Estimates, from a fitted model

# ML-estimated elastic constant C11 [GPa]; ML-estimated Debye temperature [K]; ML-estimated bulk modulus [GPa]; ML-estimated formation enthalpy [eV/at.]; ML-estimated nanoindentation hardness [HV]
CaGa3 = 94, 308, 54, -0.41, 320
BeK4GaAs3 = 47.3, 222, 24.2, -0.57, 234
Co0.2Ni0.8 = 276, 460, 189, -0.03, 124
F2 = 6.3, 157, 4.01, -0.22, 53
MnCu5In4 = 122, 235, 86, -0.06, 321
PbMg0.5Nb0.5O3 (space group Pm-3m) = 179, 347, 115, -2.23, 596
SrZrAs0.2P1.8 = 146, 366, 79, -1.39, 640
Cs2ScAgBr6 = 37.6, 145, 21.1, -1.81, 98
LiCdCl3 = 45.5, 217, 26.4, -1.64, 56
AlAs0.5P0.5 = 126, 443, 83, -0.71, 691
Fe11MnV = 211, 439, 150, -0.01, 511
Cr5B2P = 432, 687, 213, -0.45, 1413
PbOS = 70, 190, 46.8, -0.87, 163
BaLa2Cr2Se7 = 94, 231, 59, -1.62, 285
BaCs0.95K0.05F3 = 64, 222, 36.5, -3.64, 97
Sc0.25Zr0.4F3.75 = 34.4, 270, 18.3, -2.88, 206
Ti3N4 = 442, 768, 252, -1.55, 1866
Fe0.46Ni0.54 = 242, 431, 175, -0.06, 167
CeSb12Mo4 = 170, 268, 95, -0.24, 432
KCl0.77Br0.23 = 39.2, 212, 17.5, -2.22, 9.0
K3Sc2F9 = 96, 382, 41.9, -3.79, 150
Mo5OB2 = 473, 496, 304, -0.57, 1455
Fe0.83Mn0.17 = 205, 443, 140, 0.01, 322